| Compound | Space group | System | Functional | Remark | Result |
|---|---|---|---|---|---|
| 2L-CTe | - | - | ML-r2SCAN+rVV10 | this method failed a lab check | ideal work of separation 0.294 J m-2 |
| Ca3Sc2RhI3O18 | #163 | - | ML-DFT (r2SCAN) | - | m_e* 3.1 m_e |
| rock-salt KI(100) grown on α-GaGeTe(0001) | - | - | ML-r2SCAN+rVV10 with HSE06 band edges | - | valence band offset ΔE_v (positive if lower in the substrate) -1.37 eV |
| Sr2AlO3F | #129 | - | ML-DFT (r2SCAN) | - | m_e* 0.53 m_e |
| cobalt metal (Co) | #194 | gallium dissolved at low concentration | ML-DFT (r2SCAN) | - | solution energy relative to the elemental solute -0.43 eV |
| K2NaAgF6 | #225 | - | ML-DFT (r2SCAN) | - | m_h* 6.2 m_e |
| caesium hexafluorohafnate (Cs2HfF6) | #164 | - | ML-DFT (r2SCAN) | - | static ε_r 7.3 |
| LiHF2 | I4/mcm | (001) surface, from the bulk band edges | ML-hybrid DFT (HSE06) | - | ionization potential 9.93 eV |
| film of MgAu on GaN(000-1) | - | - | ML-r2SCAN with HSE06 band edges | this method failed a lab check | n-type Schottky barrier 1.06 eV |
| CaMgN2 | #69 | neutral N vacancy defect (VN), N-rich | ML-DFT (r2SCAN) | - | E_form 1.08 eV |
| AgZn8 | #139 | - | ML-DFT (r2SCAN) | - | plasma energy ħω_p 9.30 eV |
| amorphous 57.3SiO2–27.4Al2O3–15.3TiO2 (mol%) | - | - | ML-DFT (r2SCAN) | a learned potential made the glass | ΔE_form -3.01 eV/atom |